{"compound": "P-3m1 TiS2(0001) on Fm-3m LaSe(100)", "method": "ML-r²SCAN+rVV10", "remark": "this method failed a lab check", "W_sep [J/m2]": 1.80}
{"compound": "CuAlS2(101) on an IrSi(101) substrate", "method": "ML-r²SCAN+rVV10", "remark": "this method failed a lab check", "W_sep [J/m2]": 1.49}